Crystal; Space group; System; Method; Remark; Result
GaAuTi4C2; P63/mmc; -; ML-r2SCAN meta-GGA; -; plasma energy 3.39 eV
single-layer gallium selenide in contact with tungsten (110); -; -; ML-r2SCAN+rVV10; -; unrelaxed work of adhesion 1.78 J/m^2
(01-13) ordered Ga0.875Al0.125N surface; P3m1; -; ML-r2SCAN meta-GGA; -; E_surf 2.06 J/m^2
Li(110) on GeO2(110) (rutile structure); -; -; ML-r2SCAN+rVV10 with HSE06 band edges; -; Schottky barrier Φn 0.18 eV
Pd2P; Fm-3m; -; ML-r2SCAN meta-GGA; -; incompressibility 164 GPa
lanthanum monosilicide/c-BN (110); -; -; ML-r2SCAN with HSE06 band edges; this method failed a lab check; Schottky barrier Φn 2.27 eV
Be2ZnN2; P-3m1; -; ML-r2SCAN meta-GGA; -; effective mass of electrons 0.37 m_e
melt-quenched amorphous W0.48Zr0.28B0.24O1.928N0.288; -; -; ML-r2SCAN+rVV10; a learned potential made the glass; per-atom formation energy -2.45 eV/atom
ZrGe2; P4/n; (001) surface; an ML model of the study of adsorption in HSE06 (starting from r2SCAN's structures); -; CO adsorption energy (HSE06) -1.00 eV
La2BaTe3; P-3m1; -; ML-r2SCAN meta-GGA; -; estimated band gap 0.00 eV
Al4Ga3AuCa2; P-4m2; -; ML-r2SCAN meta-GGA; -; plasma energy 4.31 eV
potassium chloride (100) covered by thallium bromide (100); -; -; ML-r2SCAN+rVV10 with HSE06 band edges; -; valence-band edge of TlBr above that of KCl 2.32 eV
BaSrSc4Pd2O12; P21/c; -; ML-r2SCAN meta-GGA; -; formation energy -2.75 eV/atom
CsRbMgSiTe4; I222; -; ML-r2SCAN meta-GGA; -; electronic contribution to the dielectric constant from r2SCAN 4.94
Ta4Cu2O11; C2; -; ML-r2SCAN+U; -; effective mass of a hole (m*h) 5.3 m_e
ZrScSi4; Pmn21; Si and Zr on each other's sites, charge: 0; ML-r2SCAN meta-GGA; -; energy required to interchange two atoms on nearby lattice sites 2.82 eV
(0001) PdNi8Sc3 surface; R3m; -; ML-r2SCAN meta-GGA; -; work function Φ 4.16 eV
amorphous Si81Y15La4 oxide; -; -; an ML model of a learned potential; -; mass per unit volume 2.76 g/cm³
GaMn4Zn3Sr2; P-4m2; -; ML-r2SCAN meta-GGA; -; estimated band gap 0.00 eV
(100) Ga8CrAlAs2S12 surface; P-43m; -; ML-r2SCAN meta-GGA; -; E_surf 0.57 J/m^2
TlGa3B4O12; R-3; -; ML-r2SCAN meta-GGA; -; estimated band gap 2.87 eV
titanium aluminide (101) in contact with shcherbinaite-type vanadium pentoxide (001); -; -; ML-r2SCAN+rVV10; this method failed a lab check; ideal work of separation 3.32 J/m^2
rhodium monotelluride (10-10) deposited on germanium (111); -; -; ML-r2SCAN+rVV10; this method failed a lab check; ideal work of separation 1.51 J/m^2
melt-quenched amorphous Mg0.52Si0.38Sr0.1O0.734N0.431; -; -; an ML model of a learned potential; -; mass per unit volume 3.08 g/cm³